These calculated values have been blurred a little, so none is exact

HfZrO4 [Pc], first-neighbour pair formed by one Y atom in place of a host Hf atom and Sr on the Hf sublattice, an ordered alloy | approximate HSE06 (remark: the host may rearrange around Sr_Hf–Y_Hf(+2); the host may rearrange around Sr_Hf(+2); the host may rearrange around Y_Hf(+1)) | equilibrium binding energy at the host's own trapped hole's level 0.23 eV
baddeleyite-type HfO2, Y substituting for Hf next to the N_O substitutional defect | approximate HSE06 | transition level below conduction band (+4/+3) 5.17 eV
diamond (C), S on the C sublattice in the first coordination shell of one S atom in place of a host C atom | approximate HSE06 | transition level above valence band (+2/+1) 2.77 eV
HfSiO4 [I41/amd], N-on-O substitution and a single H interstitial on neighbouring sites | approximate HSE06 (remark: N_O–H_i(-2) is lower with its parts further apart) | binding energy at E_F = the conduction band's bottom -0.55 eV
bulk 2H-MoS2, nearest-neighbour configuration of the S vacancy and the F_S substitutional defect | approximate HSE06 | E_B (neutral) 0.89 eV
α-Al2O3, Cl on O's site next to Ga on Al's site | approximate HSE06 | binding energy of the pair in charge state +1 0.08 eV
germanium, first-neighbour pair formed by Ga on the Ge sublattice and a single Bi atom replacing Ge | approximate HSE06 | pair binding energy for a Fermi level at the valence band's top 0.13 eV
GeO2 [P3121], Co migration by the interstitial mechanism, α-quartz, charge +2, unpaired electrons: 3 | approximate r2SCAN | long-range migration barrier (along [0 0 1]) 0.13 eV